Estimates from a network trained on simulations:

N9H27Ge4 (R-3) by ML-r²SCAN+rVV10 → effective hole mass 8 mₑ
monoclinic Mn5Pd3O16 (Cm, No. 8) by ML-r²SCAN+U → effective hole mass 9 mₑ